Approximate values from a learned model for possibly hypothetical materials (not simulated directly):

We ran ML-r2SCAN+rVV10 on glassy PbSeS (atomic ratio Pb:Se:S = 12:22:66) (remark: a learned potential made the glass) and found that its Young modulus is 13 GPa.

When Sc3Y8SbTe10 (space group Pmmn) is calculated with ML-r2SCAN meta-GGA, the incompressibility is 63 GPa.

When Th7Pt5Eu (011) (space group Imm2) is calculated with ML-r2SCAN meta-GGA, the CO adsorption energy using the regularized-restored SCAN (r²SCAN) functional is -2.8 eV.

We ran ML-r2SCAN+rVV10 on the monolayer Bi2Te3/Ag(100) interface and found that its unrelaxed W_sep is 0.8 J m-2.

When AuSn on SiGe(001) is calculated with ML-r2SCAN meta-GGA, the interface energy is 0.7 J m-2.

We ran ML-r2SCAN with HSE06 band edges on the Lu/6H-SiC(0001) interface (remark: this method failed a lab check) and found that its Schottky barrier Φn is 1.1 eV.

When C8H7O3 (space group P21/c) is calculated with ML-r2SCAN+rVV10, the mh is 7 m_e.

When Cr2Mn3Si3O12 (space group Imm2) is calculated with ML-r2SCAN+U (remark: without LO-TO splitting), the highest Γ-point phonon frequency is 1022 cm-1.

We ran ML-r2SCAN+rVV10 with HSE06 band edges on CrB4(101) (Pnnm) on an AlN(0001)B (P63mc) substrate, lattice match 2 (remark: this method failed a lab check) and found that its Schottky barrier Φn is 2.3 eV.

When GeS(100) (Pnma)/Bi(0001) (R-3m) is calculated with ML-r2SCAN+rVV10 (remark: this method failed a lab check), the interface separation energy is 0.4 J m-2.

When Cu2CdSnTe4(001) (I-42m) deposited on InSe(0001) (P63/mmc) is calculated with ML-r2SCAN+rVV10 with HSE06 band edges, the valence band offset (film relative to the substrate) is 1.1 eV.

We ran ML-r2SCAN meta-GGA on Pt2TiSi3 (110) (space group P4/mmm) and found that its sulfur adsorption energy calculated with the r²SCAN functional is -1.8 eV.